Machine-learning estimates, not calculations

| formula | space group | case | theory | result |
|---|---|---|---|---|
| c-BAs | - | Br_As-Hf_B pair | estimated HSE06 | binding energy of the neutral pair 0.83 eV |
| bulk 2H-WSe2 | - | substitutional Hf on the W site and Na at an interstitial site side by side | ML-predicted HSE06 | binding energy (positive if they attract) (Fermi level at the conduction band's bottom) 0.82 eV |
| HfZrO4 | Pc | Al at a Hf site paired with Sb in place of one Zr atom, an ordered alloy | estimated HSE06 | binding energy when E_F lies at mid-gap 0.41 eV |
| silicon | - | Sn on Si's site next to interstitial Fe | surrogate HSE06 | binding energy (positive if they attract) (Sn_Si(0) + Fe_i(+1) → Sn_Si–Fe_i(+1)) 0.04 eV |
| wurtzite GaN | P63mc | C on Ga's site next to interstitial F | estimated HSE06 | binding energy associated with C_Ga(+1) + F_i(+1) → C_Ga–F_i(+2) 1.43 eV |
| rutile GeO2 | P42/mnm | Ti_Ge-F_i pair | ML-HSE06 | fixed-charge binding energy (q = +1) 0.42 eV |
| bixbyite In2O3 | Ia-3 | interstitial Cl next to interstitial vanadium (V, which isn't a vacancy) | ML-estimated HSE06 | complex binding energy (isolated defects minus complex) for ($\mathrm{Cl_{i}}$–$\mathrm{vanadium_{i}}$)[+2] formed from $\mathrm{Cl_{i}}$[+1] + $\mathrm{vanadium_{i}}$[+1] 0.1 eV |
| 4H-SiC | - | nearest-neighbour configuration of one O atom in place of a host Si atom and the Ni interstitial | ML-predicted HSE06 | energy gain upon O_Si(-1) + Ni_i(-1) → O_Si–Ni_i(-2) 2.39 eV |